Machine-learning estimates for possibly hypothetical materials

compound & space group & system & method & remark & result \\
\hline
P63/mmc PtSn(10-10) on P63mc AlN(11-20), fit 2 & - & - & ML-r²SCAN+rVV10 with HSE06 band edges & this method failed a lab check & n-type Schottky barrier height 2.92 eV \\
CaTa$_{2}$Se$_{6}$ & P$\bar{3}$1m & - & ML-HSEsol & - & formation energy from the elements -1.11 eV atom⁻¹ \\
ZnTe(110) with an Ir$_{2}$P overlayer & - & - & ML-r²SCAN with HSE06 band edges & this method failed a lab check & n-type Schottky barrier height 1.15 eV \\
Ga2Te3 & Imm2 & (110) surface & ML-r²SCAN+rVV10 & - & surface energy γ 0.44 J m-2 \\